crystal	space group	functional	remark	result
Ni9Y2Yb	Ccce, no. 68	ML-r2SCAN	without LO-TO splitting	top optical phonon 302 cm⁻¹
AgAu2Sn4	R-3m	ML-r2SCAN	-	bulk modulus 74 GPa
PaMn2V2ReO14	P21/c	ML-r²SCAN+U+rVV10	-	bulk modulus 54 GPa
TiAgRu2SNO12	P-31c	ML-r2SCAN	without LO-TO splitting	top optical phonon 1134 cm⁻¹